Machine-learning estimates for real and hypothetical materials (not calculations).

the Sc5Sn3/InGaAs2(110) metal-semiconductor junction was studied in ML-r2SCAN meta-GGA, where its specific interfacial energy equals -0.85 J m-2.
Y6Ge5 (Immm, no. 71) was studied in ML-r2SCAN meta-GGA, where its bulk modulus B0 equals 73 GPa.
Within ML-HSE06 hybrid DFT, amorphous Si68Sr21Sc11 oxynitride with 20% N (remark: a learned potential made the glass) is found to have a predicted electronic band gap taking tail states into account of 4.57 eV.
Within ML-r2SCAN+rVV10, F-43m CdS(110) on I41/a CaWO4(001) (remark: this method failed a lab check) is found to have a work per unit area to separate the interface into two free surfaces of 0.45 J m-2.
ordered K1.5Rb1.5CoH3F3 (P21/c, no. 14) was studied in ML-r2SCAN+U, where its enthalpy of formation equals -1.67 eV per atom.
Ga3Zr2 (Fdd2, no. 43) was studied in ML-r2SCAN meta-GGA, where its intraband plasma frequency equals 3.28 eV.
Within ML-r2SCAN meta-GGA, Rb2CaTe2O6 (R-3m, no. 166) is found to have a bulk modulus B0 of 35.1 GPa.
Within ML-r2SCAN+U, Co4Tl3NbSc3F24 (C2/m, no. 12) is found to have a predicted energy band gap of 1.48 eV.
Within ML-HSE06 hybrid DFT, OsIn15O24 (C2, no. 5) is found to have a predicted energy band gap of 1.04 eV.
A single gold impurity atom in Ta (P63/mmc, no. 194) was studied in ML-r2SCAN meta-GGA, where its enthalpy of dissolution of the solute from its elemental form equals -0.43 eV.
Within ML-PBEsol+SOC, RhB (Cmcm, no. 63) is found to have an electron-phonon resistivity at 300 K of 11.0 uOhm cm.
monolayer antimonene on Mo(110) was studied in ML-r2SCAN+rVV10, where its unrelaxed work of separation W_sep equals 1.81 J m-2.
The neutral S vacancy in Sc2CuLiS4 (I-4, no. 82) (S-rich conditions) was studied in ML-r2SCAN+rVV10, where its defect formation energy equals 4.30 eV.
a (11-26)-oriented Ni3O2 surface (R-3m, no. 166) was studied in ML-RPBE, where its energy of carbon adsorption with the revised Perdew–Burke–Ernzerhof (RPBE) functional equals 2.65 eV.
Within ML-r2SCAN+rVV10, a (10-1)-oriented InHg2Se surface (C2/m, no. 12) is found to have a surface energy per unit area of 0.37 J m-2.
Al2PbO5 (Cmcm, no. 63) was studied in ML-r2SCAN meta-GGA, where its high-frequency dielectric constant ε∞ (r2SCAN) equals 4.01.
BiAg2Mg2ErLa2Te9 (P-1, no. 2) was studied in ML-r2SCAN+rVV10, where its enthalpy of formation equals -1.06 eV per atom.
Within ML-HSE06 hybrid DFT, a (001)-oriented Cs2GeS3 surface (C2/m, no. 12) (from the bulk band edges) is found to have an ionization energy of 5.16 eV.
Within ML-r2SCAN meta-GGA, a neutral Mo vacancy in Al2MoO6 (Pbcm) (Mo-rich) is found to have a defect formation energy of 14.18 eV.
Within ML-HSE06 hybrid DFT, ZnSiO3 (R-3, no. 148) is found to have a predicted energy band gap of 6.02 eV.
Fm-3m Co2FeAl(100) on R-3m CuCrO2(1-102) was studied in ML-r2SCAN+rVV10 with HSE06 band edges (remark: this method failed a lab check), where its electron injection barrier equals 1.60 eV.
Within ML-r2SCAN meta-GGA, Co3RuSn3Ge3Te6 (R-3) is found to have a bulk modulus B0 of 87 GPa.
ordered TiZn1.5Cd0.5PbO6 (R3, no. 146) was studied in ML-r2SCAN meta-GGA, where its enthalpy of formation equals -1.87 eV per atom.
Ag2MgLa2 (P4/mbm, no. 127) was studied in ML-r2SCAN meta-GGA, where its bulk modulus B0 equals 50.7 GPa.
Within ML-HSE06+SOC, In0.875Ga0.125As0.3125P0.6875/GaAs0.75P0.25 on GaAs0.4375P0.5625(001) (remark: this method failed a lab check) is found to have a CBO (GaAs0.75P0.25 relative to In0.875Ga0.125As0.3125P0.6875) of 0.51 eV.
Within ML-r2SCAN meta-GGA, Au2MgBa2 (Immm, no. 71) is found to have a rigidity modulus of 13.0 GPa.
Within ML-r2SCAN meta-GGA, AlZn2Mg (Cmcm, no. 63) is found to have a bulk modulus B0 of 71 GPa.
Within ML-r2SCAN meta-GGA, V3B2 on N-terminated diamond(111) is found to have a specific interfacial energy of 4.43 J m-2.
Within ML-HSE06+D3, Cd3ZnO3(OH)F (P-3m1) is found to have a predicted energy band gap of 1.92 eV.
ordered KRb0.5Na0.5CeCl6 (C2221, no. 20) was studied in ML-r2SCAN+rVV10, where its predicted energy band gap equals 1.83 eV.
Within ML-r2SCAN0, Pa2Si2O9 (Pmmn, no. 59) is found to have a predicted energy band gap of 6.22 eV.
Within ML-r2SCAN with HSE06's shift, amorphous (HfO2)0.62(TeO2)0.38 (remark: a learned potential made the glass; this method failed a lab check) is found to have a predicted E_Tauc of 4.00 eV.